Machine-learning estimates, not calculations

crystal	system	functional	remark	-1/-2 level, VBM-referenced [eV]
4H-SiC	Se_Si substitution next to a vacancy on the Si site	surrogate HSE06	shallow levels aren't counted	2.37